# A fitted model's guesses for materials that may not exist

When NaI (Fm-3m) is calculated with ML-r2SCAN+rVV10, the band-gap shift per unit pressure is 166 meV/GPa. When trigonal Sc3GaSb4W4O24 (No. 163) is calculated with ML-r²SCAN, the band-gap shift per unit pressure is -88 meV/GPa. We ran ML-r²SCAN on orthorhombic C6H5AgN2S (No. 19) and found that its band-gap shift per unit pressure is -68 meV/GPa. When trigonal Sr2HfSn2P2O11 (No. 149) is calculated with ML-r²SCAN, the band-gap shift per unit pressure is -66 meV/GPa. When GaF3 (Pnma) is calculated with ML-r²SCAN, the band-gap shift per unit pressure is 88 meV/GPa. When cubic Cr4SiTe4S4 (No. 216) is calculated with ML-r²SCAN, the band-gap shift per unit pressure is -17 meV/GPa. We ran ML-r²SCAN on Ba3Zn6Si4SeO20 (C2/m) and found that its band-gap shift per unit pressure is 28 meV/GPa. We ran ML-r2SCAN+U on GeIrF6 (R-3) and found that its band-gap shift per unit pressure is 0 meV/GPa. When orthorhombic Sr2TiO4 (No. 64) is calculated with ML-r²SCAN, the band-gap shift per unit pressure is 14 meV/GPa. When rhombohedral Ni2ZnF6 (No. 167) is calculated with ML-r²SCAN, the band-gap shift per unit pressure is 12 meV/GPa. When tetragonal Sr4Al2Te2Se5 (No. 127) is calculated with ML-r2SCAN+rVV10, the band-gap shift per unit pressure is -25 meV/GPa. When CaLa2Se4 (P2/m) is calculated with ML-r2SCAN+rVV10, the band-gap shift per unit pressure is -62 meV/GPa. We ran ML-r2SCAN+U on monoclinic NbNi2PO7 (No. 12) and found that its band-gap shift per unit pressure is -2 meV/GPa. When monoclinic PON (No. 5) is calculated with ML-r²SCAN, the band-gap shift per unit pressure is 48 meV/GPa. We ran ML-r²SCAN on NaSbF6 (Fm-3m) and found that its band-gap shift per unit pressure is 54 meV/GPa.